Machine-learning estimates, not calculations

At the ML-HSE06 level, the nearest-neighbour configuration of a vacancy on the Ga sublattice and Cl substituting for As in zinc-blende GaAs (F-43m) shows an energy gain upon Cl_As(+2) + v_Ga(-1) → Cl_As–v_Ga(+1) of 1.9 eV.
At the surrogate HSE06 level, a defect pair of a vanadium interstitial and substitutional Si on the Ga site in gallium nitride shows a complex binding energy for Si_Ga (q = +1) + vanadiumᵢ (q = 0) + e⁻ → (Si_Ga–vanadiumᵢ) (q = 0) (positive if bound) of 0.29 eV.
At the ML-predicted HSE06 level, phosphorus substituting for zinc next to interstitial copper in wurtzite ZnO (P63mc) shows a binding energy, neutral complex from neutral partners of 0.06 eV.
At the ML-HSE06 level, a Li_Ga substitution beside Br in place of one O atom in β-Ga2O3 shows an energy gain upon Br_O(+1) + Li_Ga(+1) → Br_O–Li_Ga(+2) of 1.17 eV.
According to estimated HSE06, Li at a C site paired with Na replacing a C atom in 3C-SiC (F-43m) has a binding energy (positive if they attract) (Li_C(+1) + Na_C(+1) → Li_C–Na_C(+2)) of 2.69 eV.
At the estimated HSE06 level, the Zr_Si-Be_i pair in alpha-quartz SiO2 (P3221) shows a binding energy for Zr_Si(0) + Be_i(0) → Zr_Si–Be_i(0) of 0.65 eV.
At the surrogate HSE06 level, one Cr atom in an interstitial position immediately neighbouring N occupying one O site in monoclinic HfO2 shows a binding energy for N_O(-1) + Cr_i(+3) → N_O–Cr_i(+2) of 1.59 eV.
At the estimated HSE06 level, a single Ta atom replacing Si directly beside a single Sn atom replacing Si in SiGe, ordered as zinc blende (the real alloy is random) shows a binding energy (positive if they attract) (between neutral defects) of 0.05 eV.
According to ML-HSE06, the F_P-S_P pair in zinc-blende InP has a binding energy associated with F_P(+2) + S_P(+1) → F_P–S_P(+3) of -0.4 eV.
According to surrogate HSE06, Mo on the Cu site next to a Te atom occupying an O site in cuprite Cu2O has a binding energy for E_F pinned at the valence band's top of -0.09 eV.
At the ML-HSE06 level, Be on Al's site next to S on O's site in α-Al2O3 shows a binding energy (positive if they attract) (Be_Al(-1) + S_O(0) → Be_Al–S_O(-1)) of 0.65 eV.
According to surrogate HSE06, the Sb_Ge-Se_Ge complex in diamond-cubic Ge (Fd-3m) has a binding energy (positive if they attract) (Sb_Ge(+1) + Se_Ge(+2) + 2 e⁻ → Sb_Ge–Se_Ge(+1)) of 0.34 eV.
At the estimated HSE06 level, Ga on As's site next to Sc on Al's site in zinc-blende AlAs shows a defect-pair binding energy for Ga_As(-2) + Sc_Al(0) → Ga_As–Sc_Al(-2) of 0.07 eV.
At the ML-HSE06 level, one P atom in place of a host As atom adjacent to the Se-on-As substitution in In0.5Ga0.5As, with In and Ga in alternate (001) planes (the real alloy is mostly random) shows a binding energy (positive if they attract) (between neutral defects) of -0.01 eV.
At the ML-HSE06 level, the Al_Si-Mn_i pair in zircon-type ZrSiO4 shows a complex binding energy, Al_Si(-1) + Mn_i(+3) → Al_Si–Mn_i(+2) of 1.7 eV.
At the ML-estimated HSE06 level, substitutional Se on the Zn site and interstitial Ni on neighbouring sites in zinc-blende ZnSe (F-43m) shows a fixed-charge binding energy for Se_Zn(0) + Ni_i(+1) → Se_Zn–Ni_i(+1) of 0.55 eV.
At the ML-HSE06 level, Na occupying one Zr site immediately neighbouring a single Ba atom replacing Zr in monoclinic ZrO2 shows a pair binding energy (Ba_Zr(-2) + Na_Zr(-3) → Ba_Zr–Na_Zr(-5)) of -0.64 eV.
At the ML-predicted HSE06 level, O on Se's site next to Sc on W's site in bulk 2H-WSe2 shows a binding energy of the neutral pair of 0.74 eV.
At the surrogate HSE06 level, one C atom in place of a host B atom and substitutional Ga on the N site on neighbouring sites in cubic BN shows a binding energy in the neutral charge state of 4.65 eV.
At the ML-HSE06 level, a complex of P occupying one C site and Ga substituting for C at nearest-neighbour separation in diamond shows a binding energy for E_F pinned at the valence band's top of -0.65 eV.
At the ML-estimated HSE06 level, Ge occupying one In site paired with Ge at a site normally held by In at nearest-neighbour distance in bixbyite In2O3 shows an association energy for Ge_In(+1) + Ge_In(+1) → Ge_In–Ge_In(+2) of -0.3 eV.
According to ML-HSE06, B on Zn's site next to Ge on In's site in InGaZnO4 (P2/m) (an ordered alloy) has a charge-conserving binding energy for B_Zn(+1) + Ge_In(+1) → B_Zn–Ge_In(+2) of -0.21 eV.
According to estimated HSE06, H at an interstitial site with Te on the O sublattice as its nearest neighbour in rutile GeO2 has a binding energy of the complex formed via Te_O(+4) + H_i(+1) → Te_O–H_i(+5) of -0.92 eV.
According to surrogate HSE06, the nearest-neighbour pair of interstitial Cl and an interstitial Mn atom in diamond cubic Si (Fd-3m) has a fixed-charge binding energy for Cl_i(+1) + Mn_i(+1) → Cl_i–Mn_i(+2) of 0.53 eV.
According to ML-HSE06, interstitial Li with a single H interstitial as its nearest neighbour in beta-Si3N4 has a complex binding energy, H_i(-1) + Li_i(-1) → H_i–Li_i(-2) of -0.01 eV.
At the ML-predicted HSE06 level, the V_Zn defect next to La substituting for Zn in zinc-blende ZnS (F-43m) shows a binding energy with pair and constituents neutral of 3.28 eV.
According to estimated HSE06, Ag at a site normally held by Ti immediately neighbouring N substituting for O in rutile TiO2 (P42/mnm) has a binding energy with the Fermi level at the host's own trapped hole's level of 0.45 eV.
According to ML-HSE06, a single Sb atom replacing Zr with the Zr_O substitutional defect as its nearest neighbour in HfZrO4 (Pc) (an ordered alloy) has a binding energy (positive if they attract) (Sb_Zr(-1) + Zr_O(-1) → Sb_Zr–Zr_O(-2)) of 1.48 eV.
At the surrogate HSE06 level, a Be_Sc substitution paired with a Ti_Sc substitution in bixbyite Sc2O3 shows a neutral binding energy of 3.43 eV.
According to surrogate HSE06, As on S's site next to Cl on S's site in 2H-MoS2 (P63/mmc) has a binding energy (Fermi level at mid-gap) of 0.5 eV.
At the ML-predicted HSE06 level, W at a site normally held by Be paired with the Cd-on-Be substitution at nearest-neighbour distance in wurtzite BeO shows a binding energy for Cd_Be(-1) + W_Be(-2) → Cd_Be–W_Be(-3) of 0.83 eV.
According to surrogate HSE06, the C_Si-Nb_Si pair in orthorhombic Si2N2O has a complex binding energy for total charge +1 of 0.56 eV.